{"formula": "CoNi4PdB2", "sg": "#31", "xc": "ML-r²SCAN", "elastic constant C12 [GPa]": 191}
{"formula": "francium hydride", "sg": "#166", "xc": "ML-r2SCAN+rVV10", "E_coh [eV/atom]": 1.9}